Approximate values: calculated results with some random noise added.

The approximate HSE06 value of the transition level ε(-/+) measured down from the CBM for Hf on the La site paired with Al on the La site (Hf_La–Al_La) in hexagonal La₂O₃ (P-3m1, trigonal) is about 0.54 eV.
Turning to Ga on As's site next to N on As's site in zinc-blende GaAs (F-43m) (remark: at or just beyond a band edge in HSE06), the approximate HSE06 transition level ε(+/2+) measured down from the CBM amounts to about 1.35 eV.
The approximate HSE06 transition level ε(2-/-) measured down from the CBM for O on the S site paired with C on the S site (O_S–C_S) in tungstenite (WS₂) (P6₃/mmc, hexagonal) (remark: C_S–O_S(-1) has its parts in two layers) is about 0.39 eV.
Our approximate HSE06 estimate of the transition level ε(0/+) measured down from the CBM for a N interstitial paired with Ge on the Al site (Nᵢ–Ge_Al) in wurtzite AlN is about 3.75 eV.
